Neural-network predictions for materials that may not exist:

Crystal  Method  Remark  Young's modulus [GPa]
amorphous C69H10Si21 at 3.136 g/cm³  ML-r2SCAN+rVV10  a learned potential made the glass  412
amorphous zinc silicon lanthanum oxide (Si/(Zn+Si+La) = 0.24, La/(Zn+Si+La) = 0.05)  ML-r2SCAN+rVV10  a learned potential made the glass  84
amorphous Y-B-P (38 at.% B and 4 at.% P, balance Y)  ML-DFT-r2SCAN  a learned potential made the glass; the modulus is about 15% above a fully relaxed glass's  60
amorphous niobium zirconium titanium boron oxide (Zr/(Nb+Zr+Ti+B) = 0.26, Ti/(Nb+Zr+Ti+B) = 0.25, B/(Nb+Zr+Ti+B) = 0.05)  ML-r2SCAN+rVV10  a learned potential made the glass  97
amorphous S-Sb (48 at.% Sb, balance S)  ML-r2SCAN+rVV10  a learned potential made the glass  20.8
amorphous Ba46Te19W19Si16 oxide  ML-r2SCAN+rVV10  a learned potential made the glass  38.1
amorphous zinc indium hafnium lead oxide (In/(Zn+In+Hf+Pb) = 0.29, Hf/(Zn+In+Hf+Pb) = 0.18, Pb/(Zn+In+Hf+Pb) = 0.08)  ML-r2SCAN+rVV10  a learned potential made the glass  95
amorphous C43Si21H25N11 at 1.934 g/cm³  ML-r2SCAN+rVV10  a learned potential made the glass  106
amorphous Si70Y21Al9 oxynitride with 50% N  ML-r2SCAN+rVV10  a learned potential made the glass  147
amorphous Ge-Te-As-Se (23 at.% Te, 19 at.% As and 10 at.% Se, balance Ge)  ML-r2SCAN+rVV10  a learned potential made the glass  36.2
amorphous Hf57Zr28Ta15 oxide  ML-r2SCAN+rVV10  a learned potential made the glass  139
amorphous AlZrON (25 at.% Al, 17.3 at.% Zr, 28.8 at.% O and 28.8 at.% N)  ML-r2SCAN+rVV10  a learned potential made the glass  164